Values estimated by a neural network for known or invented materials (not simulated directly).

When the ML SnS2/Au(111) interface is calculated with ML-r²SCAN+rVV10 with HSE06 band edges (remark: this method failed a lab check), the electron Schottky barrier is 0.17 eV.
When CaMg4Se5 in P6_3/mmc is calculated with ML-HSE06, the estimated E_gap is 3.08 eV.
When P6322 BaAl2O4(0001) on R3m ZrCl2(0001) is calculated with ML-r²SCAN+rVV10 with HSE06 band edges, the Ev(BaAl2O4) - Ev(ZrCl2) is -2.11 eV.
We ran ML-r2SCAN on Chevrel-phase YMo6Se8 and found that its ħω_p is 1.31 eV.
When the neutral Na vacancy (VNa) in Na3Sr6Ac2BiS11 in Cc (Na-rich) is calculated with ML-r2SCAN, the E_form is 1.92 eV.
We ran ML-HSE06 on amorphous Ge45Sb15Ga9Se31 (remark: a learned potential made the glass) and found that its estimated band gap excluding tail states is 1.54 eV.
When CaCr2Al10 in P4/nmm is calculated with ML-r2SCAN, the bulk modulus B is 82 GPa.
We ran ML-HSE06 + spin-orbit coupling on Al0.25Ga0.75As0.8125Sb0.1875/In0.375Al0.625As0.5P0.5 on GaAs(001) (remark: this method failed a lab check) and found that its Ec(In0.375Al0.625As0.5P0.5) - Ec(Al0.25Ga0.75As0.8125Sb0.1875) is -0.06 eV.